A fitted model's guesses for possibly hypothetical materials

We ran ML-r2SCAN on a pair of Ge_Zn and Zn_Ge antisite defects in Ca2AuZn4Ge3 in No. 115 (charge: 0) and found that its energy to exchange two nearby atoms is 0.01 eV.